Estimated by a model fitted to DFT

We ran ML-r2SCAN+rVV10 on Ta(100) on top of TaSe₃(101̄) and found that its work of separation is 2.62 J/m2. When Fm-3m Rh(100) on P-3m1 Ta2C(0001) is calculated with ML-r2SCAN+rVV10, the work of separation is 6.81 J/m2.